Estimates, from a fitted model

Table. ML-estimated total thermal conductivity [W/(m K)].
BaAl2S4: 1.95
As2BeSi [I-42d]: 59
Ag3GaP7: 1.59
CuSeSbO: 1.16
Gd2.99Pb0.01Fe5O12: 4.58
Au3V2: 16.6
Zr1.12Sb0.801As0.099Ir0.98 [F-43m]: 6.2
Sr4ErLa3O10 [Cm]: 1.12